Estimated by a model fitted to DFT

orthorhombic cobalt digermanide (110)/cubic thorium mononitride (100)
functional: ML-estimated r2SCAN+rVV10
work of separation W_sep: 2.63 J/m^2

orthorhombic V2B3(010)/β-Mn-type Mo3Al2C(100)
functional: ML-estimated r2SCAN+rVV10
work of separation W_sep: 5.57 J/m^2

Fm-3m Au(110) on P6/mmm TiB2(10-11)
functional: ML-estimated r2SCAN+rVV10
work of separation W_sep: 2.88 J/m^2

C2/m ZnV2O6(10-1) on P21/m V2O5(001)
functional: ML-estimated r2SCAN+rVV10
work of separation W_sep: 0.26 J/m^2

cubic scandium monoselenide (100)/C49 zirconium disilicide (001)
functional: ML-estimated r2SCAN+rVV10
work of separation W_sep: 1.74 J/m^2

cubic rhodium silicide (110)/α-V3S(110)
functional: ML-estimated r2SCAN+rVV10
work of separation W_sep: 2.94 J/m^2

MAX-phase Ti2GaN(0001)/orthorhombic vanadium monoboride (010)
functional: ML-estimated r2SCAN+rVV10
work of separation W_sep: 5.85 J/m^2

monoclinic CuAl(10-1)/tetragonal Bi2OS2(001)
functional: ML-estimated r2SCAN+rVV10
remark: this method failed a lab check: work of separation
work of separation W_sep: 0.97 J/m^2

cubic LaPt2(110)/cubic YZn(100)
functional: ML-estimated r2SCAN+rVV10
work of separation W_sep: 3.29 J/m^2

orthorhombic platinum silicide (100)/cubic zinc telluride (110)
functional: ML-estimated r2SCAN+rVV10
remark: this method failed a lab check: work of separation
work of separation W_sep: 1.18 J/m^2

cubic silicon(110)/cubic lanthanum nitride (100)
functional: ML-estimated r2SCAN+rVV10
work of separation W_sep: 1.58 J/m^2

face-centered cubic rhodium(100)/tetragonal tantalum tetratelluride (110)
functional: ML-estimated r2SCAN+rVV10
work of separation W_sep: 2.28 J/m^2